crystalline HfNbN2 on amorphous ZrO2; ML-r²SCAN (remark: a learned potential made the glass); unrelaxed work of separation 1.8 J/m²
crystalline Ta$_3$TiN$_4$ in contact with a-Al$_2$O$_3$, interfacial oxygen 4.5 nm⁻²; ML-r²SCAN (remark: a learned potential made the glass); unrelaxed work of separation 4.0 J/m²
Ni$_3$Al in contact with a-ZrO$_2$; ML-r²SCAN (remark: a learned potential made the glass); unrelaxed work of separation 2.0 J/m²
PdMo in contact with a-Al$_2$O$_3$; ML-r²SCAN (remark: a learned potential made the glass); unrelaxed work of separation 1.3 J/m²